Estimates for ideal, clean interfaces

We ran estimated r2SCAN+rVV10 on ScN(100) (Fm3̄m) with a LaSb(100) (Fm3̄m) overlayer (remark: this method failed a lab check: work of separation) and found that its work of separation is 0.9 J/m².